Estimated by a model fitted to DFT

1. La(0001) (P6$_3$/mmc) grown on SrWO$_4$(001) (I4$_1$/a): estimated r²SCAN+rVV10 (remark: this method failed a lab check: work of separation) interfacial work of separation 1.19 J m-2
2. CuS(0001) (P6$_3$/mmc) grown on Ta$_2$C(10$\bar{1}$0) (P$\bar{3}$m1): estimated r²SCAN+rVV10 interfacial work of separation 4.89 J m-2